| crystal | symmetry | method | remark | highest zone-center phonon [cm⁻¹] |
|---|---|---|---|---|
| In4GeSe8 | R3m | ML-r2SCAN | without LO-TO splitting | 249 |
| HgCrTaP2O8F2 | P-1 | ML-r2SCAN+U | without LO-TO splitting | 1202 |
| MnCu2Si2O8 | Pmn21 | ML-r2SCAN+U | without LO-TO splitting | 1063 |
| ScI2Br | P3221 | ML-r2SCAN+rVV10 | without LO-TO splitting | 269 |
| CaCo3Sn3B4S13 | P-1 | ML-r2SCAN | without LO-TO splitting | 890 |
| La2W3O12 | C222 | ML-r2SCAN0 | without LO-TO splitting | 1020 |
| RbBa3BiZn2Ge3O14 | P21 | ML-r2SCAN | without LO-TO splitting | 805 |
| Fe3Se4 | P-4 | ML-r2SCAN+rVV10 | without LO-TO splitting | 271 |